Surrogate-model predictions

* monoclinic HfO2, substitutional Br on the O sublattice next to a Be interstitial: ML-estimated HSE06 (remark: shallow levels aren't counted) +3/+1 thermodynamic level (from VBM) 4.04 eV